Values estimated by a neural network for known or invented materials:

compound; symmetry; method; remark; difference between the lowest direct and fundamental band gaps (E_dir − E_g) in DD-r2SCANH [eV]
POBrF₄; #108; ML-DD-r²SCANH; -; 0.028
BaSr2SnS4; P3121; ML-DD-r²SCANH with spin-orbit coupling; -; 0.018
MoW2S6; P41212; ML-DD-r²SCANH with spin-orbit coupling; -; 0.109
BaZn₂CF₁₀; #14; ML-DD-r²SCANH with spin-orbit coupling; -; 0.007
LiCdVO₄; #82; ML-DD-r²SCANH; -; 0.256
YInN₂; #33; ML-DD-r²SCANH with spin-orbit coupling; -; 0.022
Hg₂W₂O₇; #2; ML-DD-r²SCANH with spin-orbit coupling; -; 0.148
Cu₂Pd₃Nb₂O₁₂; #2; ML-DD-r²SCANH with spin-orbit coupling; -; 0.055
SnSeS; #14; ML-DD-r²SCANH with spin-orbit coupling; -; 0.025
InGeSiSb; #24; ML-DD-r²SCANH with spin-orbit coupling; -; 0.006
Mg₄BiMo₂O₁₁; #60; ML-DD-r²SCANH with spin-orbit coupling; -; 0.042
Mg₃TcH₇; #194; ML-DD-r²SCANH with spin-orbit coupling; -; 0.060
Mg₂Ga₂Te₅; #5; ML-DD-r²SCANH with spin-orbit coupling; -; 0.063
Ba₂LaAlTe₅; #36; ML-DD-r²SCANH with spin-orbit coupling; -; 0.014
Ir₂Rh₃F₁₅; #1; ML-DD-r²SCANH; -; 0.020
Hf(TeO₃)₂; #205; ML-DD-r²SCANH with spin-orbit coupling; -; 0.012
SnCuP₂S₆; #148; ML-DD-r²SCANH with spin-orbit coupling; -; 0.148
CdIn₃SiAs₅Se₁₂; #11; ML-DD-r²SCANH with spin-orbit coupling; -; 0.076
Ra₂LaInTe₅; #36; ML-DD-r²SCANH with spin-orbit coupling; -; 0.003
Hg₂SnS₄; #121; ML-DD-r²SCANH with spin-orbit coupling; -; 0.000
Ag₃VTe₄; #215; ML-DD-r²SCANH with spin-orbit coupling; -; 0.267
K₂SiAs₂; #72; ML-DD-r²SCANH with spin-orbit coupling; -; 0.317
CaHfSe3; Pnma; ML-DD-r²SCANH with spin-orbit coupling; -; 0.006
K₂SiB₃As₅; #229; ML-DD-r²SCANH with spin-orbit coupling; -; 0.020
Ra₃In₂O₆; #139; ML-DD-r²SCANH with spin-orbit coupling; -; 0.430
ZnHf2SnO6; Pmn21; ML-DD-r²SCANH with spin-orbit coupling; -; 0.153
LiYMo2O8; P2/c; ML-DD-r²SCANH with spin-orbit coupling; -; 0.054
AgYW₂O₈; #13; ML-DD-r²SCANH; -; 0.070
CsRb2Ag9S6; Cm; ML-DD-r²SCANH with spin-orbit coupling; -; 0.016
ErBe₃H₉; #141; ML-DD-r²SCANH with spin-orbit coupling; 4f levels left out; 0.138
NdCeI₃; #166; ML-DD-r²SCANH; 4f levels left out; 0.131
ScIn(BO₃)₂; #148; ML-DD-r²SCANH with spin-orbit coupling; -; 0.317